In place of calculations or measurements, all entries below give a machine-learned model's estimate of what the named method would yield. Some random noise has been added.

In this work, the interfacial dopant segregation energy for the As_Ge substitutional defect located at the Ge(111)/TaN boundary (remark: an idealized interface) at the surrogate DFT (r2SCAN) level is about -1.34 eV.
For Na on Si(001) with the Ru interstitial at the interface (remark: an idealized interface), we find the surrogate DFT (r2SCAN) interface segregation energy (referenced to the dopant inside the semiconductor, negative if the best interface site attracts it) to be -1.1 eV.
Our surrogate DFT (r2SCAN) estimate of the bulk-to-interface transfer energy (dopant energy at the best interface site minus that in the semiconductor) for one Ti atom in an interstitial position sitting between the WSi2 film and the Ge(110) surface (remark: an idealized interface) is -2.8 eV.
The short answer is that the surrogate DFT (r2SCAN) segregation energy (energy change on moving the dopant from inside the semiconductor to its most stable interface site) for an interstitial vanadium atom sitting between the Hf2Si film and the Ge(001) surface (remark: an idealized interface) is about -2.95 eV.
